Estimated by a model fitted to DFT

* corundum (aluminium oxide), Mn dopant on an Al site adjacent to an interstitial Li atom (Mn_Al–Liᵢ): ML-estimated HSE06 (remark: shallow levels aren't counted) transition level ε(2+/3+) measured from the VBM 0.4 eV
* diamond cubic elemental silicon (Fd3̄m), substitutional As dopant adjacent to a substitutional Pd dopant (As_Si–Pd_Si): surrogate HSE06 binding energy for (As_Si-Pd_Si)× from As_Si• + Pd_Si′ (positive means attraction) 0.77 eV
* MgO (magnesia) (Fm3̄m), interstitial C atom adjacent to an interstitial H atom (Cᵢ–Hᵢ): estimated HSE06 binding energy for Fermi level at the valence band maximum (positive means attraction) -1.27 eV
* h-boron nitride (P6₃/mmc), K dopant on a B site adjacent to an interstitial O atom (K_B–Oᵢ): estimated HSE06 (remark: shallow levels aren't counted) transition level ε(+/2+) measured from the VBM 0.83 eV
* 2H-molybdenum(IV) sulfide (P6₃/mmc), Ti dopant on a Mo site adjacent to a W dopant on a Mo site (Ti_Mo–W_Mo): ML-HSE06 binding energy for (Ti_Mo-W_Mo)′ from Ti_Mo′ + W_Mo× (positive means attraction) -0.1 eV
* diamond (carbon), substitutional Lu dopant adjacent to an interstitial H atom (Lu_C–Hᵢ): ML-predicted HSE06 binding energy for (Lu_C-Hᵢ)× from Lu_C× + Hᵢ× (positive means attraction) 3.14 eV
* beta-Si3N4 (P63/m), Ag on Si's site next to a vacancy of Si: ML-predicted HSE06 binding energy for (Ag_Si-V_Si)• from Ag_Si• + V_Si× (positive means attraction) 2.74 eV
* A-lanthanum(III) oxide, As dopant on a La site adjacent to a Si dopant on a La site (As_La–Si_La): surrogate HSE06 (remark: shallow levels aren't counted) transition level ε(−/+) measured from the VBM 3.71 eV
* wurtzite GaN (P63mc), C on N's site next to interstitial N: surrogate HSE06 binding energy for (C_N-Nᵢ)′ from C_N′ + Nᵢ× (positive means attraction) 0.4 eV
* HfZrO₄ (hafnium zirconate) (Pc), Al dopant on a Hf site adjacent to a Sr dopant on a Zr site (Al_Hf–Sr_Zr), alloy in an ordered configuration: ML-predicted HSE06 binding energy for (Al_Hf-Sr_Zr)′′′ from Al_Hf′ + Sr_Zr′′ (positive means attraction) 0.08 eV
* monoclinic hafnium dioxide, Sc dopant on a Hf site adjacent to a Si dopant on a Hf site (Sc_Hf–Si_Hf): ML-HSE06 (remark: shallow levels aren't counted) transition level ε(2−/−) measured down from the CBM 0.8 eV
* cubic gallium(III) antimonide, C dopant on a Sb site adjacent to an interstitial Li atom (C_Sb–Liᵢ): ML-HSE06 binding energy for neutral pair from neutral constituents (positive means attraction) 0.96 eV
* GeO2 (P42/mnm), Ga migration by the vacancy mechanism, rutile, on Ge's site, paired with a vacancy of Ge, charge -5: ML-estimated HSE06 migration barrier 2.5 eV
* beta-Ga2O3 (C2/m), N on O's site next to Re on Ga's site: surrogate HSE06 binding energy for (N_O-Re_Ga)••• from N_O• + Re_Ga•• (positive means attraction) 0.82 eV
* zincblende boron monoarsenide, diffusion of B-site Ba via B vacancies, charge state 0: surrogate r2SCAN migration barrier 3.66 eV
* anatase titania, W dopant on a Ti site adjacent to an Y dopant on a Ti site (W_Ti–Y_Ti): surrogate HSE06 (remark: shallow levels aren't counted) transition level ε(+/2+) measured from the VBM 0.78 eV
* cubic Sc2O3 (Ia-3), Ba on Sc's site next to W on Sc's site: surrogate HSE06 (remark: shallow levels aren't counted) transition level ε(+/2+) measured from the VBM 2.62 eV
* hafnon (hafnium orthosilicate), P dopant on a Si site adjacent to an interstitial Cu atom (P_Si–Cuᵢ): estimated HSE06 binding energy for (P_Si-Cuᵢ)′′ from P_Si′ + Cuᵢ′ (positive means attraction) 1.51 eV
* wurtzite aluminium nitride (P6₃mc), Li dopant on an Al site adjacent to a Mn dopant on an Al site (Li_Al–Mn_Al): ML-predicted HSE06 binding energy for neutral pair from neutral constituents (positive means attraction) 1.6 eV
* 4H-carborundum, In dopant on a Si site adjacent to an O dopant on a Si site (In_Si–O_Si): ML-predicted HSE06 (remark: shallow levels aren't counted) transition level ε(−/0) measured from the VBM 1.67 eV
* alpha-quartz SiO2 (P3221), Mg on Si's site next to Zn on Si's site: ML-estimated HSE06 binding energy for (Mg_Si-Zn_Si)′′ from Mg_Si′ + Zn_Si′ (positive means attraction) 0.9 eV
* wurtzite zinc(II) oxide, Ga dopant on a Zn site adjacent to an interstitial C atom (Ga_Zn–Cᵢ): ML-estimated HSE06 binding energy for (Ga_Zn-Cᵢ)•• from Ga_Zn• + Cᵢ• (positive means attraction) -0.62 eV
* rhombohedral lanthanum aluminum oxide, Sbᵢ diffusion, charge state +5: estimated r2SCAN migration barrier 2.97 eV
* bixbyite yttrium(III) oxide, Nbᵢ diffusion, charge state +3: ML-estimated r2SCAN migration barrier 2.16 eV